Neural-network predictions for real and hypothetical materials (not first-principles results)

ML-r2SCAN shifted to the HSE06 gap run on Eu(OH)Br (P63mc) finished: optical anisotropy Δn in the long-wavelength limit = 0.033